Surrogate-model predictions

| Crystal | Case | Functional | Remark | +1/0 level, VBM-referenced [eV] |
|---|---|---|---|---|
| monoclinic HfO2 | In on Hf's site next to interstitial N | surrogate HSE06 | shallow levels aren't counted | 2.34 |